Surrogate-model predictions

ZrSiO4 in I41/amd, B on Zr's site next to interstitial Mn | surrogate HSE06 (remark: shallow levels aren't counted) | transition level above valence band (0/-1) 4.91 eV
C-type Y2O3, tellurium replacing oxygen neighboring sodium in an interstitial position (Te_O–Na_i) | ML-HSE06 (remark: shallow levels aren't counted) | transition level above valence band (+3/+1) 1.42 eV
Ge, phosphorus on a lattice site neighboring cobalt in an interstitial position (P_Ge–Co_i) | ML-HSE06 (remark: shallow levels aren't counted) | transition level above valence band (+2/0) 0.62 eV
2H-MoS2, strontium replacing molybdenum neighboring iron in an interstitial position (Sr_Mo–Fe_i) | ML-estimated HSE06 (remark: shallow levels aren't counted) | transition level above valence band (0/-1) 1.17 eV
monoclinic ordered Hf0.5Zr0.5O2 in Pc, gallium replacing oxygen neighboring iron in an interstitial position (Ga_O–Fe_i), alloy with ordered site occupancy | estimated HSE06 (remark: shallow levels aren't counted) | transition level above valence band (-1/-2) 4.31 eV
4H-SiC in P6_3mc, selenium replacing carbon neighboring vanadium replacing silicon | surrogate HSE06 (remark: shallow levels aren't counted) | transition level above valence band (+1/0) 2.77 eV
rhombohedral LaAlO3, silicon replacing lanthanum neighboring zirconium replacing aluminum (Si_La–Zr_Al) | surrogate HSE06 (remark: shallow levels aren't counted) | transition level above valence band (0/-2) 5.25 eV
beta-Ga2O3, tin replacing gallium neighboring a gallium interstitial (Sn_Ga–Ga_i) | estimated HSE06 (remark: shallow levels aren't counted) | transition level above valence band (+2/0) 4.18 eV
GaN, boron replacing gallium neighboring tungsten replacing gallium (B_Ga–W_Ga) | ML-estimated HSE06 (remark: shallow levels aren't counted) | transition level above valence band (+3/+2) 1.3 eV
sinoite (Si2N2O), calcium replacing silicon neighboring scandium replacing silicon (Ca_Si–Sc_Si) | ML-estimated HSE06 (remark: shallow levels aren't counted) | transition level above valence band (-1/-2) 2.49 eV
HfSiO4 in I41/amd, Y on Si's site next to a vacancy of O | ML-HSE06 (remark: shallow levels aren't counted) | transition level above valence band (+1/0) 4.3 eV
alpha-quartz SiO2, arsenic replacing silicon neighboring rhenium replacing silicon (As_Si–Re_Si) | ML-predicted HSE06 (remark: shallow levels aren't counted) | transition level above valence band (+2/+1) 3.01 eV
C-type Sc2O3, nitrogen replacing oxygen neighboring manganese in an interstitial position (N_O–Mn_i) | surrogate HSE06 (remark: shallow levels aren't counted) | transition level above valence band (+3/+2) 1.5 eV
monoclinic HfO2 in P21/c, Ti on Hf's site next to interstitial Co | surrogate HSE06 (remark: shallow levels aren't counted) | transition level above valence band (+2/+1) 2.73 eV
tetragonal SrTiO3 in I4/mcm, Al on Ti's site next to In on Ti's site | estimated HSE06 (remark: shallow levels aren't counted) | transition level above valence band (0/-2) 0.54 eV
fluorite CaF2, silicon replacing fluorine neighboring a fluorine interstitial (Si_F–F_i) | estimated HSE06 (remark: shallow levels aren't counted) | transition level above valence band (0/-1) 5.72 eV